Estimates only: a machine-learned model predicted what each named method would give, and no value below is a calculation or measurement. Some random noise has been added.

The surrogate DFT-HSE06 value of the binding energy for neutral pair from neutral constituents (isolated defects minus complex) for Y on Zn's site next to interstitial B in ZnTe (F-43m) is 1.6 eV.
Applied to an iron–silver defect pair (FeSi–AgSi) in zincblende Si0.5Ge0.5 (alloy with ordered site occupancy), surrogate DFT-HSE06 gives the binding energy (positive if they attract) (between neutral defects) as 0.28 eV.
Using surrogate DFT-r2SCAN, we find that the interfacial work of separation (both surfaces relaxed, impurity retained by the one that binds it more strongly) for the Mg(0001)-on-calcium hexaboride-type LaB6(111) interface carrying 7.6 atoms of Ti per square nanometre (remark: not checked against measurements) is 1.71 J/m^2.
If surrogate DFT-HSE06 is used for the Pt-Ag pair ($\mathrm{Pt_{Ge}}$–$\mathrm{Ag_{i}}$) in zinc blende Si$_{0.5}$Ge$_{0.5}$ (an ordered alloy), the resulting association energy for neutral pair from neutral constituents (energy released on pairing) is 1.56 eV.
The value we adopt for the surrogate DFT-HSE06 binding energy of the complex (energy released on pairing) for neutral defects of the Au interstitial complexed with the S interstitial in cubic Y₂O₃ (Ia3̄) is 1.8 eV.
Result for Cd(0001) on lithium niobate-type LiTaO3(11-20) with 13.5 Mn atoms per square nanometre where the two meet (remark: not checked against measurements), surrogate DFT-r2SCAN level, relaxed work of separation: 1.40 J/m^2.
Applied to a vacancy of Y next to In on Y's site in cubic Y2O3 (Ia-3), surrogate DFT-HSE06 gives the complex binding energy for neutral defects (isolated defects minus complex) as -0.6 eV.
What does surrogate DFT-HSE06 give for the binding energy E$_b$ for neutral pair from neutral constituents (> 0 is attractive) of the Ga–Hf complex (Ga$_\text{Ge}$–Hf$_\text{i}$) in zinc-blende SiGe (chemically ordered alloy)? about 1.6 eV.
Result for a film of Pt(001) on delafossite-type PtCoO2(11-20) with Mg at a dose of 5.8e14 cm^-2 at the interface (remark: this method has passed no lab check, and failed one on pairs that react), surrogate r2SCAN+rVV10 level, interfacial work of separation: 3.14 J/m^2.
The surrogate r2SCAN+rVV10 number for the separation energy per unit area (after relaxation, impurity kept on the side that minimizes the energy) of Cu3Au(111) on fluorite-type CaF2(111) with 0.38 ML of Cl where the two meet (remark: this method failed a lab check: a work of adhesion's change between two substrates) is 0.4 J/m^2.
As for the rhenium–palladium complex (Re_In–Pd_i) in cubic In2O3, the pair binding energy for neutral defects (positive = bound) with surrogate DFT-HSE06 comes out at 0.7 eV.
Estimated work of separation after relaxation for fluorite-type CaF2(111) coated with Pt(111), with 0.62 ML of S at the boundary (remark: this method failed a lab check: a work of adhesion's change between two substrates) (surrogate r2SCAN+rVV10): about 0.40 J/m^2.
Note on interstitial B in the interfacial region of a-SiO1.22N0.52/SiGe(100) (remark: an idealized interface; a learned potential made the glass): best-site segregation energy with surrogate DFT-r2SCAN is -4.4 eV.
